Properties predicted by machine learning for possibly hypothetical materials.

[ML-r2SCAN+rVV10] Mg2SeI2 [R-3m]: highest phonon frequency ω_max = 305 cm-1